Estimates from a network trained on simulations

Crystal  Symmetry  System  Theory  Result
Mg3PdO2(BO3)2(010)  F222, orthorhombic  from the bulk band edges  ML-HSE06 hybrid DFT  ionization potential 8.19 eV
BiOF (bismuth oxyfluoride)  R-3m, rhombohedral  temperature: 300 K  ML-r2SCAN meta-GGA  isotopically pure lattice thermal conductivity 2.85 W/(m K)
ScGa  Pm-3m, cubic  -  ML-r2SCAN meta-GGA  formation enthalpy -0.62 eV atom⁻¹
ZrWMoGe  F-43m  -  ML-r2SCAN meta-GGA  shear elastic modulus 68 GPa
La2Pd4Ga3(021)  Cmce, orthorhombic  -  ML-r2SCAN meta-GGA  electron work function 3.31 eV
tetragonal BaSrTi2O6(110) [perovskite (100)]/tetragonal CuInS2(110) stack  -  -  ML-r²SCAN+rVV10 with HSE06 band edges  valence-band edge of the film above that of the substrate -2.13 eV
K4IrRuO8  Fddd, orthorhombic  -  ML-r²SCAN and HSE06  high-frequency dielectric constant 4.81
PbMgCdO4  P4122, tetragonal  (Mg_Pb + Pb_Mg) defect complex, charge: 0  ML-r2SCAN meta-GGA  site-exchange energy for two neighboring atoms 0.65 eV